Machine-learning estimates for real and hypothetical materials (not simulated directly)

ML-r²SCAN run on K₁₂Rb₂Se₇ (R-3, no. 148) (remark: without LO-TO splitting) finished: highest phonon wavenumber at q = 0 (without LO–TO splitting) = 161 cm^-1
ML-HSE run on In₆Zr₅Mg (C2/m, no. 12) finished: estimated bandgap = 0.00 eV
ML-r²SCAN run on Pt₂MgCa₈ (Cm, no. 8) finished: formation energy from the elements = -0.43 eV per atom
an ML model of a learned potential run on amorphous Si59C41 oxynitride with 26% N finished: mass density = 2.78 g/cm3